| formula | functional | remark | work of separation [J/m²] |
|---|---|---|---|
| SrCN2 (11-20) grown on MoC (10-10) | ML-r2SCAN+rVV10 | this method failed a lab check | 1.13 |
| Ti2InN (0001) grown on TiTe2 (0001) | ML-r2SCAN+rVV10 | this method failed a lab check | 2.19 |
| MnAl (001) grown on InSe (0001) [P6_3/mmc] | ML-r2SCAN+rVV10 | this method failed a lab check | 1.29 |
| R-3c TeO3(01-12) on R-3m Y2C(0001) | ML-r2SCAN+rVV10 | this method failed a lab check | 6.02 |
| NbIr (101) grown on HgCdO2 (100) | ML-r2SCAN+rVV10 | this method failed a lab check | 3.51 |
| Cr3C (001) grown on InGaSb2 (100) [zincblende (110)] | ML-r2SCAN+rVV10 | this method failed a lab check | 2.86 |
| La2O2Te (101) grown on Zr3Ge (110) | ML-r2SCAN+rVV10 | this method failed a lab check | 1.71 |
| PbTi3O7 (100) grown on Ca4Sb2O (001) | ML-r2SCAN+rVV10 | this method failed a lab check | 0.90 |